orthorhombic Zn4SbPN6 [P212121] was studied in ML-r2SCAN+rVV10 (remark: without LO-TO splitting), where its highest Γ-point phonon frequency equals 947 cm-1.
Sr2YGaTe5 [Cmc21] was studied in ML-r2SCAN+rVV10 (remark: without LO-TO splitting), where its highest Γ-point phonon frequency equals 237 cm-1.
orthorhombic potassium ferrate(VI) [Pnma] was studied in ML-r2SCAN+U (remark: without LO-TO splitting), where its highest Γ-point phonon frequency equals 919 cm-1.
orthorhombic Al2Te2S [Imm2] was studied in ML-r2SCAN+rVV10 (remark: without LO-TO splitting), where its highest Γ-point phonon frequency equals 467 cm-1.
Within ML-r2SCAN+U, orthorhombic Tl2VCl2O3 [Pbca] (remark: without LO-TO splitting) is found to have a highest Γ-point phonon frequency of 965 cm-1.
Within ML-DFT-r2SCAN, orthorhombic chromium diantimonide [Pnnm] (remark: without LO-TO splitting) is found to have a highest Γ-point phonon frequency of 252 cm-1.
hexagonal ordered Na0.5Li0.5O [P63/mmc] was studied in ML-DFT-r2SCAN (remark: without LO-TO splitting), where its highest Γ-point phonon frequency equals 850 cm-1.
Na2PdP2O7 [C2/c] was studied in ML-DFT-r2SCAN (remark: without LO-TO splitting), where its highest Γ-point phonon frequency equals 1205 cm-1.
orthorhombic MnSbO2(PO4) [Pbcn] was studied in ML-r2SCAN+U+rVV10 (remark: without LO-TO splitting), where its highest Γ-point phonon frequency equals 1126 cm-1.
orthorhombic ordered BaSe0.2Te0.8 [Immm] was studied in ML-r2SCAN+rVV10 (remark: without LO-TO splitting), where its highest Γ-point phonon frequency equals 133 cm-1.
Within ML-DFT-r2SCAN, trigonal Gd2ZrO5 [P-3c1] (remark: without LO-TO splitting) is found to have a highest Γ-point phonon frequency of 681 cm-1.
Within ML-DFT-r2SCAN, orthorhombic NaLu2BeBiO8 [Cmm2] (remark: without LO-TO splitting) is found to have a highest Γ-point phonon frequency of 912 cm-1.